Estimated by a model fitted to DFT

formula & space group & case & method & binding energy E$_{b}$ for (Fe$_\text{Hf}$-Re$_\text{Hf}$)$^{-1}$ formed from Fe$_\text{Hf}^{-2}$ + Re$_\text{Hf}^{+1}$ (positive = bound) [eV] \\
\hline
HfO2 & Pca21 & Fe on Hf's site next to Re on Hf's site & ML-predicted hybrid DFT (HSE06) & 0.46 \\